Calculated results with some random noise added

Hf on Al's site next to Si on Al's site in wurtzite AlN (space group P63mc) was studied in approximate hybrid DFT (HSE06), where its pair binding energy for (Hf_Al–Si_Al) (q = +2) formed from Hf_Al (q = +1) + Si_Al (q = +1) (positive = bound) equals 0.42 eV.
In on Hf's site next to Sn on Hf's site in monoclinic HfO2 (space group P21/c) was studied in approximate hybrid DFT (HSE06), where its pair binding energy for (In_Hf–Sn_Hf) (q = 0) formed from In_Hf (q = 0) + Sn_Hf (q = 0) (positive = bound) equals 0.02 eV.
A complex of substitutional Si on the Ga site and substitutional Mg on the Ga site in monoclinic Ga2O3 was studied in approximate hybrid DFT (HSE06), where its pair binding energy for (Mg_Ga–Si_Ga) (q = 0) formed from Mg_Ga (q = -1) + Si_Ga (q = +1) (positive = bound) equals 0.92 eV.
A complex of substitutional Ti on the Al site and substitutional Ge on the Al site in corundum (Al2O3) was studied in approximate hybrid DFT (HSE06), where its pair binding energy for (Ge_Al–Ti_Al) (q = +1) formed from Ge_Al (q = +1) + Ti_Al (q = 0) (positive = bound) equals 0.28 eV.